| Crystal | Method | Remark | WF_eff [eV] |
|---|---|---|---|
| Tl3Ta on amorphous ZrO2 | ML-r2SCAN meta-GGA | a learned potential made the glass; this method failed a lab check | 3.95 |
| Ba3Lu/amorphous HfO2 stack | ML-r2SCAN meta-GGA | a learned potential made the glass; this method failed a lab check | 3.25 |
| Pt3Ni on amorphous Al2O3 | ML-r2SCAN meta-GGA | a learned potential made the glass; this method failed a lab check | 5.20 |
| CaSi/amorphous HfO2 stack | ML-r2SCAN meta-GGA | a learned potential made the glass; this method failed a lab check | 3.27 |
| crystalline WZrN2/amorphous Al2O3 stack, interfacial oxygen 2 nm⁻² | ML-r2SCAN meta-GGA | a learned potential made the glass; this method failed a lab check | 4.61 |
| crystalline TaHfN2/amorphous Al2O3 stack | ML-r2SCAN meta-GGA | a learned potential made the glass; this method failed a lab check | 4.63 |
| Os3Pt on amorphous ZrO2 with 2 O/nm² between them | ML-r2SCAN meta-GGA | a learned potential made the glass; this method failed a lab check | 4.85 |
| Mn3Tc on amorphous Al2O3 | ML-r2SCAN meta-GGA | a learned potential made the glass; this method failed a lab check | 4.21 |
| largely disordered AlSi on amorphous ZrO2 | ML-r2SCAN meta-GGA | a learned potential made the glass; this method failed a lab check | 3.64 |
| crystalline TiWC2/amorphous ZrO2 stack, interfacial oxygen 4.5 nm⁻² | ML-r2SCAN meta-GGA | a learned potential made the glass; this method failed a lab check | 3.87 |
| ScPt on amorphous Al2O3 | ML-r2SCAN meta-GGA | a learned potential made the glass; this method failed a lab check | 3.70 |
| crystalline W3MoN4 on amorphous HfO2 | ML-r2SCAN meta-GGA | a learned potential made the glass; this method failed a lab check | 4.78 |
| LaW/amorphous HfO2 stack | ML-r2SCAN meta-GGA | a learned potential made the glass; this method failed a lab check | 3.28 |
| crystalline RuW/amorphous Al2O3 stack | ML-r2SCAN meta-GGA | a learned potential made the glass; this method failed a lab check | 4.51 |
| Sn3Cr on amorphous ZrO2 | ML-r2SCAN meta-GGA | a learned potential made the glass; this method failed a lab check | 4.19 |
| crystalline V3NbC4/amorphous HfO2 stack | ML-r2SCAN meta-GGA | a learned potential made the glass; this method failed a lab check | 4.36 |